At the ML-r2SCAN+U and HSE06 level, Fe2V2O11Se2 (P21/m) shows an electronic permittivity of 4.13. According to ML-HSE06, MoSrF6 (C2/m) has an electronic permittivity of 2.22. According to ML-HSE06, Zr(HPO3)2 (P-3m1) has an electronic permittivity of 2.77. At the ML-HSE06 level, BaCu2GeSeS3 (P1) shows an electronic permittivity of 5.62. At the ML-HSE06 level, SbMnO5As (P21/c) shows an electronic permittivity of 3.58. According to ML-r2SCAN, Li5Fe4SiO16P3 (P1) has an electronic permittivity by r2SCAN of 3.02. At the ML-r2SCAN and r2SCAN+rVV10 level, Ca2Mg3Se5 (I-4m2) shows an electronic permittivity of 4.76. At the ML-HSE06 level, AuReF6 (R-3) shows an electronic permittivity of 3.08. At the ML-r2SCAN level, ScBN2 (Pna21) shows an electronic permittivity of 6.36. According to ML-r2SCAN, Sb4Te2S3O (Imm2) has an electronic permittivity of 18.3. According to ML-r2SCAN, ZrKCsTe3 (C2/c) has an electronic permittivity by r2SCAN of 5.46. According to ML-r2SCAN and r2SCAN+rVV10, Cd2AlSr2SiAs5 (Cmc21) has an electronic permittivity of 10.1. At the ML-HSE06 level, NbScSr2O6 (Fm-3m) shows an electronic permittivity of 4.21. At the ML-r2SCAN level, Cs3BiSe3 (P213) shows an electronic permittivity of 4.02. At the ML-r2SCAN level, CaNa3C4S4N4 (Pnma) shows an electronic permittivity of 2.86. At the ML-r2SCAN level, Sn2Sr3B6O16 (P-1) shows an electronic permittivity by r2SCAN of 2.96.